Estimates, from a fitted model

For each compound: ML-estimated hardness [GPa]; ML-estimated heat conductivity [W/m·K]; ML-estimated linear thermal expansion coefficient [10⁻⁶/K]; ML-estimated average atomic volume [Å³]; ML-estimated characteristic Debye temperature [K]
LaB5.84Ga0.02 is 23.8 100 6.1 10.30 745
titanium tungsten carbide (Ti0.73W0.27C) is 34.5 28 7.5 10.27 798
Ba2Fe8H6C2O13 is 3.87 2.2 12.8 11.33 371
LaCeTiNbV is 2.24 4.1 8.6 23.4 185
MnNi0.85In0.15Ga intermetallic is 4.62 12 15.7 13.80 351
P-1 Nd7(PO4)6 is 6.5 3.0 11.0 12.35 470
sodium bismuth selenide (Na3BiSe3) is 0.93 0.67 27.0 26.0 190
tantalum germanide (Ta17Ge31) is 8.8 15 10.1 16.32 411